Surrogate-model predictions

Crystal  Method  Remark  Work of separation [J/m2]
AuSn(10-10) [P6_3/mmc] grown on MoP(10-11) [P-6m2]  surrogate r2SCAN+rVV10  -  2.09
ZnS(110) [F-43m] grown on Bi2GeTe4(0001) [R-3m]  surrogate r2SCAN+rVV10  -  0.26
TaN(10-10) [P-6m2] grown on ZnSe(110) [F-43m]  surrogate r2SCAN+rVV10  this method failed a lab check: work of separation  0.42
Mo(110) in contact with NiGe(210) (MnP type)  surrogate r2SCAN+rVV10  this method has passed no lab check, and failed one on pairs that react  3.47